Values estimated by a neural network for real and hypothetical materials:

crystal  space group  case  method  remark  result
SrCa₄Se₅  P3₂  -  ML-r2SCAN+rVV10  -  G 33.3 GPa
Ge₂SeS₃  R-3m  -  ML-r2SCAN+rVV10  -  conduction-band effective mass 0.36 m_0
monolayer BiOI/VTe₂  -  -  ML-r2SCAN+rVV10  -  unrelaxed work of adhesion 0.23 J/m^2
MgZn₂N₂  I4/mcm  N monovacancy, in the growth that favours it most  ML-r2SCAN with HSE06 band edges  further charges may be stable  defect formation energy at mid-gap 0.47 eV
Ba₄Al₄Te₅S₅  Pc  (010) slab  an ML model of the study of adsorption in HSE06+D4 (starting from r2SCAN+rVV10's structures)  -  E_ads of CO (HSE06+D4) -0.41 eV
AuIn₂/4H-SiC (000-1)  -  -  ML-DFT-r2SCAN  -  interfacial energy per unit area (γ_int) 1.90 J/m^2
MgAl₃  P4/mmm  (110) slab  ML-DFT-r2SCAN  -  specific surface energy 0.91 J/m^2
LiMn(SCN)3·3H2O  P-3  -  ML-r2SCAN+rVV10 and HSE06  -  optical permittivity ε_opt 2.92
monolayer WSSe (Se side down)/IrTe₂  -  -  ML-r2SCAN+rVV10 with HSE06 band edges  this method failed a lab check  electron injection barrier 1.45 eV
LaNiRhAsP  P4/nmm  -  ML-DFT-r2SCAN  -  K0 144 GPa
CuFeS₂  P6₃/mmc  (10-10) slab  an ML model of the study of adsorption in HSE06+D4 (starting from r2SCAN's structures)  -  adsorption energy ΔE_H calculated with HSE06+D4 -0.03 eV
BaCuPb₂Br₇  I222  -  ML-DFT-HSE06  -  predicted band gap 3.11 eV
La3ZnAlS7  P63  -  ML-DFT-r2SCAN  without LO-TO splitting  top zone-centre optical mode 474 cm-1
Ta5V6SiB5  I4/mcm  (321) surface  ML-DFT-r2SCAN  -  specific surface energy 3.45 J/m^2
amorphous Si59Ta26Y15 oxide  -  -  ML-r2SCAN with HSE06's shift  a learned potential made the glass; this method failed a lab check  predicted E_Tauc 5.32 eV
La₃Si₇AsP₉  Fm-3m  -  ML-DFT-PBEsol  -  ΔEf -0.56 eV/atom